Estimates for ideal, clean interfaces

ML-predicted r2SCAN+rVV10 predicts that Cmcm YGe3(001) on Pnma IrGe(001) has a work of separation of 2.2 J/m².
ML-predicted r2SCAN+rVV10 gives CsCl-type PrMg(111) covered by cubic ScPd3(111) a work of separation of 2.9 J/m².
ML-predicted r2SCAN+rVV10 predicts that cubic ScSb(100) covered by tetragonal Mo2N(100) has a work of separation of 2.4 J/m².
ML-predicted r2SCAN+rVV10 gives Pb(001) on top of Si-ended A15-structured V3Si(111) (remark: this method has passed no lab check, and failed one on pairs that react) a work of separation of 1.8 J/m².
ML-predicted r2SCAN+rVV10 predicts that cubic TmAu(100) covered by orthorhombic WTe2(001) has a work of separation of 1.6 J/m².
ML-predicted r2SCAN+rVV10 predicts that NaCl-type ThP(100) covered by hexagonal Zr5Al3C(10-10) has a work of separation of 1.8 J/m².
ML-predicted r2SCAN+rVV10 gives Nb(110) on top of WC-ended ζ-Fe2N-structured W2C(110) (remark: this method has passed no lab check, and failed one on pairs that react) a work of separation of 4.9 J/m².
ML-predicted r2SCAN+rVV10 predicts that tetragonal Ca2ZnN2(110) covered by tetragonal PtS(110) has a work of separation of 1.2 J/m².